Estimates, from a fitted model

For each compound: ML-estimated band gap energy [eV]; ML-estimated formation enthalpy [eV per atom]; ML-estimated thermal conductivity k [W/mK]
CaSr$_{2}$N$_{1.85}$Sb$_{0.15}$ is 1.65 -0.9 2.04
ZnAgPSe$_{4}$ is 2.13 -0.36 0.87
SnS$_{1.16}$Se$_{0.84}$ is 1.70 -0.49 4.04
Ba$_{2}$HoSbS$_{5}$ (space group Cmc2$_{1}$) is 2.29 -1.8 0.74
Al0.27Ga1.73O3 is 5.15 -2.4 7.9
Zn$_{0.9}$Pt$_{0.1}$Br$_{2}$ is 3.24 -1.0 1.09
NiAsO$_{3}$ is 3.40 -1.4 5.3
Cd$_{3}$As$_{1.85}$P$_{0.15}$ (space group P4$_{2}$/nmc) is 0.16 -0.14 1.67
CsCdCO$_{3}$F is 4.98 -1.9 1.45
K$_{2}$Zn$_{2}$Te$_{3}$ is 2.45 -0.9 1.02
BaV0.05Ti0.95O3 is 3.10 -3.4 3.43
LiCl$_{0.02}$F$_{0.98}$ (space group Fm-3m) is 12.30 -3.2 9.6
Na$_{2}$Li$_{5}$Ga$_{3}$S$_{8}$ is 3.71 -1.3 2.05
Ag$_{0.07}$Na$_{0.93}$AsSe$_{2}$ is 1.77 -0.56 0.82
Cd$_{0.19}$Mg$_{0.81}$S is 3.99 -1.5 4.01
BaI2H12O6 is 4.43 -1.2 1.19